A fitted model's guesses (not calculations):

| Crystal | Space group | Method | ΔEf [eV atom⁻¹] |
|---|---|---|---|
| Ca8Sn7PbCl32 | P3m1 | ML-r2SCAN+rVV10 | -1.98 |
| LaZnAgPt2 | P4mm | ML-r2SCAN meta-GGA | -0.72 |